Estimated by a model fitted to DFT

ML-estimated HSE06 hybrid DFT run on Si-I, defect pair of Li at an interstitial site and Li at an interstitial site (Li_i–Li_i) finished: complex binding energy (> 0 is attractive) for Fermi energy at the valence band edge = -0.39 eV
ML-estimated HSE06 hybrid DFT run on 4H-SiC [P63mc], Cl on C's site next to S on C's site (remark: shallow levels aren't counted) finished: transition level (+4/+3) above Ev = 1.08 eV
surrogate HSE06 hybrid DFT run on m-HfO2, defect pair of Ta on the Hf site and Cr at an interstitial site (Ta_Hf–Cr_i) finished: complex binding energy (> 0 is attractive) for Ta_Hf (q = +1) + Cr_i (q = 0) -> (Ta_Hf–Cr_i) (q = +1) = 0.29 eV
ML-predicted HSE06 hybrid DFT run on β-Ga2O3, defect pair of C on the O site and vanadium at an interstitial site (remark: shallow levels aren't counted) finished: transition level (+5/+3) above Ev = 1.52 eV
surrogate HSE06 hybrid DFT run on baddeleyite (ZrO2), zirconium divacancy (Vac_Zr–Vac_Zr) (remark: shallow levels aren't counted) finished: transition level (-4/-6) above Ev = 2.71 eV
ML-predicted HSE06 hybrid DFT run on wurtzite GaN, defect pair of Sc on the Ga site and Ta on the Ga site (Sc_Ga–Ta_Ga) finished: complex binding energy (> 0 is attractive) for Fermi energy at mid-gap = 0.17 eV
ML-HSE06 hybrid DFT run on corundum (Al2O3), aluminum divacancy (Vac_Al–Vac_Al) (remark: shallow levels aren't counted) finished: transition level (-3/-4) above Ev = 2.39 eV